{"formula": "Cl6FeH", "sg": "P-1", "xc": "ML-r2SCAN+rVV10", "CBM effective mass [m_0]": 11.1}
{"formula": "AlBMgO4", "sg": "C2/m", "xc": "ML-r2SCAN", "CBM effective mass [m_0]": 0.50}
{"formula": "C8H8N2Se", "sg": "P21/c", "xc": "ML-r2SCAN+rVV10", "CBM effective mass [m_0]": 4.2}
{"formula": "Ba2PtSe", "sg": "P4/mmm", "xc": "ML-r2SCAN+rVV10", "CBM effective mass [m_0]": 0.33}